Within ML-r²SCAN, a Ca₅Si₃/gallium nitride (0001̄) stack is found to have an interfacial energy σ of 0.83 J/m2.
Within ML-r2SCAN+rVV10, a-Si-Ge-La-Nb-O (cation ratio Si:Ge:La:Nb = 30:30:23:17) (remark: a learned potential made the glass) is found to have a formation energy per atom of -2.77 eV atom⁻¹.
LaRu₃Pt₂ in P6/mmm was studied in ML-GGA-PBEsol, where its enthalpy of formation equals -0.28 eV atom⁻¹.
a crystalline Ti₃Ru electrode on hafnium oxide, interfacial oxygen 2 nm⁻² was studied in ML-r²SCAN (remark: a learned potential made the glass), where its W_sep (unrelaxed) equals 4.25 J/m2.
Within ML-r²SCAN, La₂MgSnO₆ in P1̄ (temperature: 300) is found to have a Tr(κL)/3 of the isotopically pure material at 300 K (BTE, r2SCAN functional) of 3.5 W m⁻¹ K⁻¹.
Within ML-r2SCAN+rVV10, CaSrMgSbAs in P1 (for T = 300 K) is found to have an isotopically pure lattice thermal conductivity of 2.37 W m⁻¹ K⁻¹.
Within ML-r²SCAN, K₂SiSe₃ in P1̄ is found to have a shear modulus G of 7.6 GPa.
Within ML-r2SCAN+rVV10 with HSE06 band edges, the aluminum nitride (0001)A/silicon(111) heterointerface, lattice match 2 is found to have a valence band step from Si to AlN of -2.35 eV.